{"compound": "56HfO₂-29.7TiO₂-14.3Al₂O₃ glass (mol%)", "method": "ML-r2SCAN+rVV10", "remark": "a learned potential made the glass", "mass density ρ_m [g/cm³]": 6.81}
{"compound": "Hf₂TiGa", "space_group": "P4/mmm", "method": "ML-DFT-r2SCAN", "formation enthalpy [eV per atom]": -0.27}
{"compound": "Zr₂Sn₃Ge₃O₁₆", "space_group": "C2", "method": "ML-DFT-r2SCAN", "κ_L (avg., isotopically pure, 300 K, r2SCAN-BTE) [W/m·K]": 8.0}
{"compound": "VAlGe(0001) slab", "space_group": "P3₂12", "method": "ML-DFT-r2SCAN", "WF [eV]": 4.14}
{"compound": "Au in the Ta matrix (T = 500 K)", "method": "ML-DFT-r2SCAN", "ΔG_seg at grain boundaries [eV]": -0.56}
{"compound": "NiAu3", "space_group": "I4/mmm", "system": "(105) surface", "method": "an ML model of the study of adsorption in HSE06 (starting from r2SCAN's structures)", "energy of adsorption of CO from the Heyd–Scuseria–Ernzerhof (HSE06) functional [eV]": -1.52}
{"compound": "PtTa₈C₄S₈(101̄4) slab", "space_group": "R3̄m", "method": "ML-DFT-r2SCAN", "WF [eV]": 4.71}
{"compound": "Fe2Co3Sb", "space_group": "I41/a", "method": "ML-PBEsol with spin–orbit coupling", "ρ(300 K) [μΩ-cm]": 14.5}
{"compound": "SnTa₂O₆", "space_group": "C2/c", "system": "Zr substitutional on Ta (Zr_Ta), in the growth that favours it most", "method": "ML-r2SCAN with HSE06 band edges", "remark": "further charges may be stable", "defect formation energy E^f for a mid-gap Fermi level [eV]": 0.11}
{"compound": "Na8Cd16InGa7Se32", "space_group": "P21/c", "method": "ML-r2SCAN and r2SCAN+rVV10", "ε_inf": 5.84}
{"compound": "EuPdIn₂(112) slab", "space_group": "Cmcm", "method": "ML-DFT-r2SCAN", "WF [eV]": 3.71}
{"compound": "crystalline InBiN2 on amorphous Al2O3", "method": "ML-DFT-r2SCAN", "remark": "a learned potential made the glass", "rigid work of separation [J m-2]": 1.09}